# ML estimates (not simulated directly)

* In0.4375Al0.5625As0.4375P0.5625/In0.5Al0.5As0.4375P0.5625 heterojunction on a (001) GaAs substrate: ML-HSE06 + SOC (remark: this method failed a lab check) hole barrier from the first layer into the second -0.05 eV
* AlAs0.8125P0.1875/In0.5625Al0.125Ga0.3125P heterojunction on a (001) GaAs substrate: ML-HSE06 + SOC (remark: this method failed a lab check) hole barrier from the first layer into the second -0.09 eV